## Mg8Ga2Si (C2/m, No. 12)
ML-r2SCAN results
interband part of Im ε(ω) at a photon energy of 3 eV: 13.8

## ScZrAl2 (Pmmm, No. 47)
ML-r2SCAN results
interband part of Im ε(ω) at a photon energy of 3 eV: 13.9

## BaYAgAl2 (Imm2, No. 44)
ML-r2SCAN results
interband part of Im ε(ω) at a photon energy of 3 eV: 9.7

## La3Au2Al7 (R-3m)
ML-r2SCAN results
interband part of Im ε(ω) at a photon energy of 3 eV: 15.3

## SrYMgAu (F-43m, No. 216)
ML-r2SCAN results
interband part of Im ε(ω) at a photon energy of 3 eV: 7.06

## Zr3Ni4Ge2Si2 (Immm, No. 71)
ML-r2SCAN results
interband part of Im ε(ω) at a photon energy of 3 eV: 15.3

## La6Si3P2Te (C2/m, No. 12)
ML-r²SCAN+rVV10 results
interband part of Im ε(ω) at a photon energy of 3 eV: 9.9

## AgNb2Se4S2 (C2/m, No. 12)
ML-r²SCAN+rVV10 results
interband part of Im ε(ω) at a photon energy of 3 eV: 9.4

## V4WMo3 (Pmmm, No. 47)
ML-r2SCAN results
interband part of Im ε(ω) at a photon energy of 3 eV: 22.6

## YZrLa6 (Pmm2, No. 25)
ML-r2SCAN results
interband part of Im ε(ω) at a photon energy of 3 eV: 9.4

## Nb2CrRu3Rh16Au12 (Pmm2, No. 25)
ML-r2SCAN results
interband part of Im ε(ω) at a photon energy of 3 eV: 16.8

## CaNbIr2 (P4/mmm)
ML-r2SCAN results
interband part of Im ε(ω) at a photon energy of 3 eV: 18.6

## MoNi2B4 (Immm)
ML-r2SCAN results
interband part of Im ε(ω) at a photon energy of 3 eV: 14.2

## Ag4Te2S (C2/m, No. 12)
ML-r2SCAN results
interband part of Im ε(ω) at a photon energy of 3 eV: 9.8

## Ca2Sn2As3 (C2/m, No. 12)
ML-r²SCAN+rVV10 results
interband part of Im ε(ω) at a photon energy of 3 eV: 14.0

## SrMgY2S4 (P2/m, No. 10)
ML-r2SCAN results
interband part of Im ε(ω) at a photon energy of 3 eV: 0.618

## MgRhPt2 (I4/mmm)
ML-r2SCAN results
interband part of Im ε(ω) at a photon energy of 3 eV: 13.4

## ZrRhIrIn (I-4m2, No. 119)
ML-r2SCAN results
interband part of Im ε(ω) at a photon energy of 3 eV: 19.5

## B1 PuSe
ML-r²SCAN+rVV10 results
interband part of Im ε(ω) at a photon energy of 3 eV: 3.59

## MoAl3 (Immm, No. 71)
ML-r2SCAN results
interband part of Im ε(ω) at a photon energy of 3 eV: 21.8

## Sc2YPd3Ga3 (Amm2, No. 38)
ML-r2SCAN results
interband part of Im ε(ω) at a photon energy of 3 eV: 11.9

## Hf3AlN4 (Pm-3m, No. 221)
ML-r2SCAN results
interband part of Im ε(ω) at a photon energy of 3 eV: 1.94

## Cu3Si (Cmmm, No. 65)
ML-r2SCAN results
interband part of Im ε(ω) at a photon energy of 3 eV: 9.9

## Sc7As3Rh2Se4S2 (P4/mmm, No. 123)
ML-r2SCAN results
interband part of Im ε(ω) at a photon energy of 3 eV: 9.7